## YScO₃/LaLuO₃ heterojunction, coherently strained to (001)-oriented BaZr₀.₅Sn₀.₅O₃
an ML model of a dielectric-dependent hybrid with spin–orbit coupling results
remark: this method failed a lab check
hole barrier from the first layer into the second: -0.16 eV